Predictions of a model fitted to DFT.

GaGeLu3O9Sr (P21/c) by ML-r2SCAN meta-GGA -> bulk modulus 130 GPa
Cs9Cu3Na4Se12 (C2/m), neutral copper vacancy defect (Vac_Cu), in the copper-rich limit by ML-r2SCAN meta-GGA -> defect formation energy 1.00 eV
ScZr2Bi (Cmcm) by ML-r²SCAN, from the Fermi surface -> mean plasma frequency 2.50 eV
La5N6Ni2Sr (Immm) by ML-r2SCAN meta-GGA -> shear modulus 60 GPa
AsTeO4Br (P-1) by ML-G0W0 with spin-orbit coupling -> estimated band gap 4.67 eV
Co4Ni7V (P-1), (001) face by ML-r2SCAN meta-GGA -> adsorption energy of O by r2SCAN -0.52 eV
O2SnSr (P21/m), vacancy-mediated oxygen self-diffusion, ion charge: -2, path: the easiest by ML-r²SCAN on a learned potential's paths -> migration barrier 0.69 eV
N3NbSr2 (Cmc21), (100) face, from the bulk band edges by ML-HSE06 hybrid DFT -> ionization potential 3.02 eV
MgS0.4375Te0.5625/CdSe heterojunction, strained to ZnTe (001) by ML-HSE06 + spin-orbit coupling (remark: this method failed a lab check) -> electron barrier from the first layer into the second -1.53 eV
Ag4HfRb4S8Zr (C222) by ML-r²SCAN+rVV10 -> hole mass 1.03 m_e
In0.25Al0.125Ga0.625N/Al0.375Ga0.625N on GaN(0001) by ML-HSE06 + spin-orbit coupling (remark: this method failed a lab check) -> electron barrier from the first layer into the second 0.95 eV
Ag4Al3Ga3In2 (P6/mmm) by ML-DFT (PBEsol) -> resistivity at 300 K 14.5 μΩ cm
O16Pd7V (P1) by ML-HSE06, on the structure from r²SCAN -> electronic permittivity 10.4
Ga2Hf2O7 (Pnma) by ML-HSE06 hybrid DFT -> static permittivity 19.5
Ir3NiO6 (P2/m) by ML-r²SCAN+U -> estimated band gap 0.00 eV
Be2Mn5Nb (I4/mcm), Be–Nb antisite pair, charge: 0 by ML-r2SCAN meta-GGA -> energy to exchange two nearby atoms 0.91 eV
RuAl (110) in contact with In2O3 (110) (bixbyite structure) by ML-r²SCAN+rVV10 with HSE06 band edges -> electron barrier -0.36 eV
MgNi2V (Fm-3m), neutral nickel vacancy defect (Va_Ni), in the nickel-rich limit by ML-r2SCAN meta-GGA -> defect formation energy 0.92 eV
amorphous 50MgO-22La2O3-28SiO2 (mol%) by ML-r2SCAN meta-GGA (remark: a learned potential made the glass) -> estimated gap with tail states 4.14 eV
a-SiO2 with a Ti3Zr metal gate by ML-r2SCAN meta-GGA (remark: a learned potential made the glass) -> unrelaxed work of separation 3.45 J/m²
amorphous Te86K14 oxide by ML-r2SCAN meta-GGA (remark: a learned potential made the glass) -> static dielectric constant 22.4
B2Ca2Zr (P-3m1) by ML-r2SCAN meta-GGA -> resistivity at 300 K 19.3 μΩ cm
NiAl (110) in contact with Y2O3 (110) (bixbyite type) by ML-r²SCAN+rVV10 (remark: this method failed a lab check) -> work of separation 1.32 J/m²
Pm-3m PbTiO3(110) on Pmc21 ScAlN2(110) [wurtzite (10-10)] by ML-r²SCAN+rVV10 (remark: this method failed a lab check) -> work of separation 1.96 J/m²